Neural-network predictions (not simulated directly)

Ca5Ge2N6 (C2/m) by ML-r2SCAN -> conduction-band effective mass 0.36 m₀
monoclinic RbOH·3H2O (P21/c, No. 14) by ML-r²SCAN+rVV10 -> conduction-band effective mass 0.50 m₀
double perovskite Cs2KBiF6 by ML-r2SCAN -> conduction-band effective mass 1.80 m₀
triclinic RbLaMg2Se2O10 (P-1, No. 2) by ML-r2SCAN -> conduction-band effective mass 0.63 m₀
RbScTe2O8 (P2/c) by ML-r²SCAN+rVV10 -> conduction-band effective mass 0.61 m₀
monoclinic CuMoO4 (C2/m, No. 12) by ML-r²SCAN+U -> conduction-band effective mass 8.8 m₀
Cs4Al2S5 (Cm) by ML-r²SCAN+rVV10 -> conduction-band effective mass 0.45 m₀
Ni2GaO2(BO3) (Pbam) by ML-r²SCAN+U -> conduction-band effective mass 3.5 m₀
monoclinic MgGa2GeP4 (Pc, No. 7) by ML-r2SCAN -> conduction-band effective mass 0.49 m₀
KNpO2S (P4mm) by ML-r2SCAN -> conduction-band effective mass 5.9 m₀
KBaPSe4 (Pnma) by ML-r²SCAN+rVV10 -> conduction-band effective mass 0.62 m₀
Ra5Tm8Zn4O21 (I4/m) by ML-r2SCAN -> conduction-band effective mass 1.30 m₀